Q: What does ML-r2SCAN with HSE06's shift give for a-Ta–Zr–Ga–O (19 at.% Ta, 6.5 at.% Zr, 5.6 at.% Ga and 68.9 at.% O) (remark: a learned potential made the glass; this method failed a lab check)?
A: The estimated Tauc gap is 4.79 eV.

Q: What does ML-r2SCAN with HSE06's shift give for amorphous Al89Ti7Ta4 oxide (remark: a learned potential made the glass; this method failed a lab check)?
A: The estimated Tauc gap is 4.39 eV.

Task: estimate the ML-r2SCAN with HSE06's shift result for amorphous Ti54Bi21Al18Hf7 oxide (remark: a learned potential made the glass; this method failed a lab check).
Answer: estimated Tauc gap 3.87 eV

Q: What does ML-r2SCAN with HSE06's shift give for a-GeSbPTe (atomic ratio Ge:Sb:P:Te = 20:12:11:57) (remark: a learned potential made the glass; this method failed a lab check)?
A: The estimated Tauc gap is 0.51 eV.

Q: What does ML-r2SCAN with HSE06's shift give for a-B–Ge–P–O (17.8 at.% B, 13.5 at.% Ge, 4.3 at.% P and 64.4 at.% O) (remark: a learned potential made the glass; this method failed a lab check)?
A: The estimated Tauc gap is 5.85 eV.

Task: estimate the ML-r2SCAN with HSE06's shift result for amorphous Ge24Ta53Se23 (remark: a learned potential made the glass; this method failed a lab check).
Answer: estimated Tauc gap 2.41 eV

Task: estimate the ML-r2SCAN with HSE06's shift result for amorphous HfTaAs alloy (atomic ratio Hf:Ta:As = 36:29:35) (remark: a learned potential made the glass; this method failed a lab check).
Answer: estimated Tauc gap 2.76 eV

Q: What does ML-r2SCAN with HSE06's shift give for a-Zr–Li–O (27.9 at.% Zr, 10.9 at.% Li and 61.2 at.% O) (remark: a learned potential made the glass; this method failed a lab check)?
A: The estimated Tauc gap is 5.20 eV.

Task: estimate the ML-r2SCAN with HSE06's shift result for amorphous Hf78Ni22 oxide (remark: a learned potential made the glass; this method failed a lab check).
Answer: estimated Tauc gap 4.81 eV

Task: estimate the ML-r2SCAN with HSE06's shift result for a-Al–Ba–O (23 at.% Al, 21.2 at.% Ba and 55.8 at.% O) (remark: a learned potential made the glass; this method failed a lab check).
Answer: estimated Tauc gap 4.90 eV

Q: What does ML-r2SCAN with HSE06's shift give for amorphous Ba24Ta69S7 (remark: a learned potential made the glass; this method failed a lab check)?
A: The estimated Tauc gap is 2.35 eV.

Task: estimate the ML-r2SCAN with HSE06's shift result for amorphous N39Al38Si23 oxide (remark: a learned potential made the glass; this method failed a lab check).
Answer: estimated Tauc gap 4.82 eV

Task: estimate the ML-r2SCAN with HSE06's shift result for a-Ta–Ba–O (27.2 at.% Ta, 2.4 at.% Ba and 70.4 at.% O) (remark: a learned potential made the glass; this method failed a lab check).
Answer: estimated Tauc gap 4.67 eV

Q: What does ML-r2SCAN with HSE06's shift give for a-Zr–Ti–La–Hf–O (21.4 at.% Zr, 5.4 at.% Ti, 4.1 at.% La, 3.1 at.% Hf and 66 at.% O) (remark: a learned potential made the glass; this method failed a lab check)?
A: The estimated Tauc gap is 4.53 eV.

Q: What does ML-r2SCAN with HSE06's shift give for amorphous Ta58W23Zr19 oxide (remark: a learned potential made the glass; this method failed a lab check)?
A: The estimated Tauc gap is 4.27 eV.

Task: estimate the ML-r2SCAN with HSE06's shift result for a-Nb–Al–Te–O (15.3 at.% Nb, 10.7 at.% Al, 6.5 at.% Te and 67.4 at.% O) (remark: a learned potential made the glass; this method failed a lab check).
Answer: estimated Tauc gap 4.08 eV